Surrogate-model predictions

[ML-predicted HSE06] 3C-SiC, S at a site normally held by C adjacent to H at an interstitial site: binding energy of the complex formed via S_C(+2) + H_i(-1) → S_C–H_i(+1) = 1.44 eV
[ML-predicted HSE06] monoclinic HfO2, 1NN complex of Be occupying one Hf site with Sn at a site normally held by Hf: binding energy (positive if they attract) (Be_Hf(+2) + Sn_Hf(0) → Be_Hf–Sn_Hf(+2)) = 0.38 eV
[ML-estimated HSE06] monoclinic ZrO2 (P21/c), Li in place of one Zr atom next to a Si_O substitution: E_B (neutral) = 7.83 eV
[ML-estimated HSE06] hexagonal La2O3, nearest-neighbor pair of a vacancy on the La site and a Fe atom occupying a La site: binding energy (positive if they attract) (Fe_La(+1) + v_La(0) → Fe_La–v_La(+1)) = 0.59 eV
[ML-predicted HSE06] zinc-blende AlAs, Zn atom occupying an Al site beside Si replacing an Al atom: reaction energy gain for Si_Al(+1) + Zn_Al(-1) → Si_Al–Zn_Al(0) = 0.38 eV
[estimated HSE06] rutile SnO2 (P42/mnm), Ga_Sn-Lu_Sn complex: binding energy evaluated at the valence band's top = 0.64 eV
[ML-estimated HSE] diamond cubic Si (Fd-3m), interstitial Be next to interstitial vanadium (V, which isn't a vacancy): binding energy (positive if they attract) (Fermi level at mid-gap) = 1.14 eV
[ML-HSE06] ZrSiO4 (I41/amd), P_O-Sn_Zr pair: binding energy of the complex formed via P_O(+5) + Sn_Zr(0) → P_O–Sn_Zr(+5) = 0.54 eV
[ML-HSE06] HfZrO4 (Pc), N_i interstitial beside aluminum replacing a hafnium atom, an ordered alloy: charge-conserving binding energy for Al_Hf(-1) + N_i(+3) → Al_Hf–N_i(+2) = 2.26 eV
[estimated HSE06] CuAu-I ordered InGaAs2 (P-4m2), Be_Ga-Hf_Ga complex, an ordered alloy: neutral binding energy = 0.93 eV
[ML-estimated HSE06] wurtzite AlN, nearest-neighbor pair of a vacant aluminum site and an arsenic atom occupying an aluminum site: neutral binding energy = 4.59 eV
[estimated HSE06] rutile GeO2, Zn on Ge's site next to interstitial H: binding energy (positive if they attract) (Zn_Ge(-2) + H_i(+1) → Zn_Ge–H_i(-1)) = 1.33 eV
[ML-HSE06] bixbyite In2O3, chlorine substituting for oxygen paired with indium at an oxygen site: stabilization energy of the pair in Cl_O(+1) + In_O(+5) → Cl_O–In_O(+6) = -1.08 eV
[ML-predicted HSE06] rutile TiO2, substitutional Be on the Ti sublattice next to an extra, interstitial Li atom: binding energy (positive if they attract) (Fermi level at mid-gap) = 0.49 eV
[ML-estimated HSE06] β-Ga2O3, Al_Ga substitution next to Sb on the Ga site: complex binding energy with E_F at the conduction band's bottom = 0.04 eV
[ML-HSE06] alpha-Al2O3 (R-3c), nearest-neighbour configuration of the Ta-on-Al substitution and the Cu_i defect: binding energy (positive if they attract) (Ta_Al(+2) + Cu_i(+2) → Ta_Al–Cu_i(+4)) = -1.32 eV
[surrogate HSE06] alpha-quartz SiO2 (P3221), vacancy of Si next to interstitial F: binding energy (positive if they attract) (Fermi level at the valence band's top) = 2.89 eV
[ML-estimated HSE06] zinc-blende GaAs, N_As-P_Ga complex: binding energy with pair and constituents neutral = 0.82 eV
[estimated HSE06] zinc-blende GaSb, single O atom replacing Sb adjacent to one Fe atom in an interstitial position: binding energy (positive if they attract) (O_Sb(-1) + Fe_i(0) → O_Sb–Fe_i(-1)) = 0.65 eV